Machine-learning estimates, not calculations

| Formula | Theory | Remark | Work of separation [J/m²] |
|---|---|---|---|
| InSe(0001) [P63/mmc] on top of ZrO2(110) [Fm-3m] | surrogate r²SCAN+rVV10 | - | 0.5 |
| Hf(10-10) [P63/mmc] on top of RbF(100) [Fm-3m] | surrogate r²SCAN+rVV10 | this method failed a lab check: work of separation | 1 |
| Ca(001) on ZnTiO3(0001) | surrogate r²SCAN+rVV10 | this method failed a lab check: a work of adhesion's change between two substrates | 2.1 |
| AgInSe2(110) [I-42d] on top of InAs(110) [F-43m] | surrogate r²SCAN+rVV10 | - | 1.1 |
| ScAs(100) [Fm-3m] on top of Hf2Te(001) [C2/m] | surrogate r²SCAN+rVV10 | - | 1.2 |
| ScSb(100) [Fm-3m] on top of Mo3Ge(110) [Pm-3n] | surrogate r²SCAN+rVV10 | - | 2.5 |
| Mo5Si3(110) [I4/mcm] on top of YScO3(001) [Pnma] | surrogate r²SCAN+rVV10 | this method failed a lab check: work of separation | 1.8 |
| LiZnP(110) [F-43m] on top of CuGaSe2(101) [I-42d] | surrogate r²SCAN+rVV10 | - | 0.7 |
| I4/mmm TiGa3(112) on Pna21 MgSiN2(010) | surrogate r²SCAN+rVV10 | this method failed a lab check: work of separation | 2 |
| CoPt(001) [P4/mmm] on top of MgAu(100) [Pm-3m] | surrogate r²SCAN+rVV10 | - | 3.1 |
| La2O3(01-11) [P-3m1] on top of BaTe3(100) [P-421m] | surrogate r²SCAN+rVV10 | - | 0.4 |
| Hf3AlN(010) [Cmcm] on top of Co(111) [Fm-3m] | surrogate r²SCAN+rVV10 | - | 4.4 |